ML-DFT (r2SCAN) gives orthorhombic BaSeO₃ (Pbca, #61) (at T = 300 K) an isotopically pure lattice thermal conductivity of 1.4 W/(m·K).
ML-r2SCAN+rVV10 gives Li2CaPN3 (C2/c) a κ_L (avg., isotopically pure, 300 K, r2SCAN-BTE) of 6 W/(m·K).
ML-r2SCAN+U predicts that monoclinic SrCo₃(ZrO₃)₄ (P2₁/m, #11) (at T = 300 K) has an isotopically pure lattice thermal conductivity of 3 W/(m·K).
ML-DFT (r2SCAN) predicts that orthorhombic BaGa₂B₂O₇ (Cmcm, #63) (at T = 300 K) has an isotopically pure lattice thermal conductivity of 4 W/(m·K).
ML-DFT (r2SCAN) predicts that monoclinic ZnGa₆As₄SeS₃ (C2/m, #12) (at T = 300 K) has an isotopically pure lattice thermal conductivity of 11 W/(m·K).
ML-DFT (r2SCAN) predicts that tetragonal CuGa₂AsTe₂ (I-4m2, #119) (at T = 300 K) has an isotopically pure lattice thermal conductivity of 14 W/(m·K).
ML-DFT (r2SCAN) gives tetragonal Rb₅Pr₄Si₄O₁₆F (I-4, #82) (at T = 300 K) an isotopically pure lattice thermal conductivity of 2.0 W/(m·K).
ML-r2SCAN+rVV10 predicts that MgAl2Se4 (I-4) (at 300 K) has an isotopically pure lattice thermal conductivity of 8 W/(m·K).